Approximate values from a learned model for known or invented materials (not first-principles results):

formula	space group	functional	ωp [eV]
La4B4Cl5	#12	ML-r2SCAN	1.58
La4CuGe	Cm	ML-r2SCAN	1.88
Zn6Mo3Ir	#11	ML-r2SCAN	3.00
La2F2Sb	#127	ML-r2SCAN+rVV10	2.75
Nb3CoAl2Ge	#227	ML-r2SCAN	1.78
Al4Fe4SiW4N2	#119	ML-r2SCAN	1.86
Sc2Zr3Sb3	P63/mcm	ML-r2SCAN	2.43
Ti4MoNi3	#229	ML-r2SCAN	3.67
Ca16AlRu8Pt7	#107	ML-r2SCAN+rVV10	2.49
Ti3Ba3Pt2	#47	ML-r2SCAN	2.01
ZrTiAl2	#63	ML-r2SCAN	2.85
V3Pd25In4	#74	ML-r2SCAN	2.59